formula & symmetry & functional & remark & result \\
\hline
CrPb5P & P4/mmm & ML-DFT (r2SCAN) & - & reflectance at 450 nm 62.8 % \\
Nb5CuB3 & Pmmn & ML-DFT (r2SCAN) & - & CIELAB lightness L* 76.9 \\
InAs2Se4 & P2/m & ML-r²SCAN+rVV10 & - & energy of cohesion 3.02 eV/atom \\
thallium(0001) on a ruthenium dioxide (101) substrate & - & ML-r²SCAN+rVV10 & this method failed a lab check & equilibrium contact angle 2 deg \\
GdSrFe3O7 & Cmme & ML-r²SCAN+U and HSE06 & - & highest infrared intensity among the vibrational modes 1950 km/mol \\
Ca2HfAlGa & R-3m & ML-DFT (r2SCAN) & - & reflectance at 550 nm 52.4 % \\
SnMo3Se8 & P-6m2 & ML-r²SCAN+rVV10 shifted to the HSE06 gap & - & refractive index nc at 589 nm 3.58 \\
Li2La2Sc2O5 & P4/mmm & ML-r²SCAN+rVV10 & - & longitudinal sound velocity 6.45 km s⁻¹ \\